Estimates only: a machine-learned model predicted what each named method would give, and no value below is a calculation or measurement. Some random noise has been added.

For a vacant site bordered by two Te in substitutional positions in diamond-cubic Ge (Fd-3m) with an extra chlorine atom between lattice sites attached, the trapping energy (energy released when the neutral cluster binds one more neutral interstitial) at the estimated DFT-HSE06 level of theory is 2.62 eV.
Our estimated DFT-HSE06 estimate of the binding energy of the complex for neutral defects (positive means attraction) for substitutional La on the Sc site paired with substitutional S on the O site in cubic Sc2O3 (Ia-3, no. 206) is 0.68 eV.
Estimated trap binding energy (last interstitial only, all species neutral, positive if trapped) for a single zirconium interstitial attached to a vacant site bordered by three Ga in substitutional positions in germanium (estimated DFT-HSE06): 2.5 eV.
The best-site segregation energy (interface minus semiconductor interior) obtained with estimated DFT-r2SCAN for a single zinc interstitial at an interface site in the LaGe/Si(111) stack (remark: an idealized interface) is -2.1 eV.
Note on selenium substituting for Si placed at the TiAl (L10)-on-Si(111) interface (remark: an idealized interface): segregation energy with estimated DFT-r2SCAN is about -3.11 eV.
Estimated DFT-HSE06 | a substitutional copper dopant paired with interstitial zinc in Ge | binding energy of the complex for neutral defects (positive = bound) | 2.45 eV
The interfacial work of separation for the Nb(110)/anti-CdI2-structured Ta2C(01-11) interface after the addition of boron at a dose of 1.0e15 cm^-2 (remark: this method has passed no lab check, and failed one on pairs that react), according to estimated r2SCAN+rVV10, is 5.16 J/m2.
Going by estimated DFT-HSE06, the association energy (energy released on pairing, with all species neutral) for the Mo vacancy directly beside an empty Mo lattice site in 1L-MoSe2 should be about 1.2 eV.
Using estimated DFT-HSE06, we find that the E_bind for neutral pair from neutral constituents (energy cost of separating the pair) for an In–Mn defect pair (In_Mo–Mn_i) in 2H-molybdenum disulfide is 1.61 eV.
The estimated DFT-HSE06 value of the E_bind (positive = bound) for neutral defects for the Se_Ge-Se_Ge associate in Ge is about 1.6 eV.
Within the estimated DFT-r2SCAN approximation, the segregation energy (negative when the best interface site is more stable than a site inside the semiconductor) for chromium at an interstitial site at the interface that Si(001) forms with PtGe2 (remark: an idealized interface) takes the value -1.3 eV.
Note on a layer of Al(001) on a substrate of molybdenum disilicide-structured MoSi2(001) with 1.1e15 hydrogen atoms per square centimetre sandwiched between them (remark: not checked against measurements): relaxed interfacial work of separation with estimated DFT-r2SCAN is 0.6 J/m2.
Question: For BaO-terminated cubic perovskite-structured BaZrO3(001) coated with Sr(001), with 2.8 atoms/nm² of hydrogen at the boundary (remark: not checked against measurements), what is the interfacial work of separation (both surfaces relaxed, impurity retained by the one that binds it more strongly) in estimated DFT-r2SCAN? Answer: about 0.9 J/m2.
The best-site segregation energy (interface minus semiconductor interior) for an interface between Ta2Ni (relaxed from COD 1524530) and Si(001) containing interstitial titanium (remark: an idealized interface), according to estimated DFT-r2SCAN, is -1.2 eV.
